Estimated by a model fitted to DFT

Q: What does surrogate HSE06 give for Mg on Zn's site next to W on Ga's site in InGaZnO4 in P2/m (an ordered alloy) (remark: shallow levels aren't counted)?
A: The double donor level (2+/+) below Ec is 0.43 eV.

Q: What does ML-estimated HSE06 give for Si on O's site next to a vacancy of O in monoclinic ZrO2 in P21/c?
A: The binding energy (Si_O (q = -2) + V_O (q = +1) → (Si_O–V_O) (q = -1), energy released on pairing) is 1.37 eV.

Task: estimate the ML-HSE06 result for the (Si_Ge + S_O) complex in α-quartz GeO2 in P3121 (remark: shallow levels aren't counted).
Answer: transition level (4+/3+) below Ec 5.43 eV

Task: estimate the estimated r²SCAN result for migration of the As interstitial in bixbyite In2O3 (1- charge state).
Answer: migration barrier 1.27 eV

Task: estimate the surrogate HSE06 result for the (N_i + Sc_Ga) complex in wurtzite GaN.
Answer: binding energy (EF at the CBM, energy released on pairing) 0.68 eV

Task: estimate the surrogate HSE06 result for the (O_Al + C_O) complex in α-Al2O3 in R-3c.
Answer: binding energy (C_O (q = +1) + O_Al (q = +1) → (C_O–O_Al) (q = +2), energy released on pairing) 5.05 eV

Task: estimate the ML-predicted HSE06 result for the (F_C + Cl_C) complex in 4H-CSi.
Answer: binding energy (Cl_C (q = -1) + F_C (q = 0) → (Cl_C–F_C) (q = -1), energy released on pairing) 1.81 eV

Task: estimate the ML-estimated HSE06 result for the (Fe_i + As_C) complex in cubic C in Fd-3m.
Answer: binding energy (As_C (q = +1) + Fe_i (q = -1) → (As_C–Fe_i) (q = 0), energy released on pairing) 2.41 eV

Task: estimate the surrogate r²SCAN result for I migration by the vacancy mechanism in Si in Fd-3m (diamond-cubic, on Si's site, paired with a vacancy of Si, charge -1).
Answer: migration barrier 1.89 eV

Task: estimate the ML-estimated HSE06 result for migration of the Au interstitial in polar orthorhombic HfO2 (2+ charge state).
Answer: migration barrier 1.9 eV

Q: What does ML-estimated HSE06 give for the (Zr_W + Re_W) complex in 2H-Se2W?
A: The binding energy (Re_W (q = +1) + Zr_W (q = -1) → (Re_W–Zr_W) (q = 0), energy released on pairing) is 0.52 eV.

Task: estimate the surrogate HSE06 result for C on W's site next to Mo on W's site in 2H-WS2 in P63/mmc.
Answer: binding energy (EF at the VBM, energy released on pairing) -0.03 eV

Task: estimate the ML-predicted HSE06 result for the (O_N + Mn_Si) complex in β-N4Si3.
Answer: binding energy (Mn_Si (q = -1) + O_N (q = +1) → (Mn_Si–O_N) (q = 0), energy released on pairing) 1.57 eV

Task: estimate the ML-estimated HSE06 result for the (Zn_i + Sn_Zn) complex in zincite (OZn).
Answer: binding energy (Sn_Zn (q = +1) + Zn_i (q = +2) + e⁻ → (Sn_Zn–Zn_i) (q = +2), energy released on pairing) 0.05 eV